# Predictions of a model fitted to DFT for materials that may not exist (not simulated directly)

LiSrP (P63/mmc) / ML-r2SCAN / electronic contribution to the dielectric constant from r2SCAN: 6.9
Ba2SnO2S2 (C2/m) / ML-HSE06 / ε_inf: 4.5
K14RaNb9As7O48 (Fm-3m, No. 225) / ML-r2SCAN / electronic contribution to the dielectric constant from r2SCAN: 4.6
CsSbCl4 (C2/m, No. 12) / ML-r2SCAN / electronic contribution to the dielectric constant from r2SCAN: 3.2
PmSmF6 (P321, No. 150) / ML-r2SCAN / electronic contribution to the dielectric constant from r2SCAN: 2.6
Sr4Ba2Sn5TiO18 (P-3m1) / ML-r2SCAN / electronic contribution to the dielectric constant from r2SCAN: 4.2
LiMg6GaO8 (Fm-3m, No. 225) / ML-r2SCAN / ε_inf: 3.1
SrSn3Te4 (R3m, No. 160) / ML-r2SCAN / ε_inf: 23